Machine-learning estimates, not calculations

Calculations on the P_O-Li_i complex in HfZrO4 [Pc] (an ordered alloy) with ML-estimated HSE06 yield a pair binding energy (P_O(+7) + Li_i(+1) → P_O–Li_i(+8)) of -0.58 eV.
Calculations on the Al_Ga-V_Ga complex in zinc-blende GaAs [F-43m] with ML-HSE06 yield a binding energy in the neutral charge state of 0.03 eV.